Approximate values from a learned model for possibly hypothetical materials:

Within ML-r2SCAN+rVV10, the (010) surface plane of CuAuTe4 (#13) is found to have a surface energy per unit area of 0.3 J/m². Within ML-DFT (r2SCAN), YbCa2 (Fd-3m) is found to have a rigidity modulus of 10 GPa. an yttrium(10-10) contact to ML tin diselenide was studied in ML-r2SCAN+rVV10, where its unrelaxed W_sep equals 7.5 J/m². Zn2TiGeP4 (#82) was studied in ML-r2SCANh, where its static dielectric constant equals 14. SrZn3Cu2S6O24 (#12) was studied in ML-DFT (r2SCAN), where its valence-band hole effective mass equals 7 mₑ. Ba9Al2Ga4Sb12 (#62) was studied in ML-r2SCAN+rVV10, where its enthalpy of formation equals -0.9 eV atom⁻¹. Within ML-DFT (r2SCAN), Mg3ScN3 (#123) is found to have a valence-band hole effective mass of 0.7 mₑ. amorphous 94Al2O3–6Sc2O3 (mol%) was studied in ML-r2SCAN+rVV10 (remark: a learned potential made the glass), where its dens. equals 3.2 g cm⁻³. SiNb7N12 (#6) was studied in ML-r2SCAN, quasi-harmonic to first order, where its α_V/3 at 300 K (r2SCAN) equals 6 10⁻⁶/K. the junction between AgSb0.25Nb0.75O3 and CaTi0.75Hf0.25O3 (substrate: SrTiO3(001)) was studied in an ML model of a dielectric-dependent hybrid + SOC (remark: this method failed a lab check), where its valence band offset E_v(AgNb0.75Sb0.25O3) − E_v(CaHf0.25Ti0.75O3) equals 0.8 eV. Within ML-r2SCAN+rVV10, amorphous 84.2SiO2–5.3P2O5–10.5MgO (mol%) (remark: a learned potential made the glass) is found to have a dens. of 2.3 g cm⁻³. The (0001) surface plane of CaGa2Cu9 (#166) was studied in ML-DFT (r2SCAN), where its DFT-r2SCAN adsorption energy of atomic hydrogen equals -0.4 eV.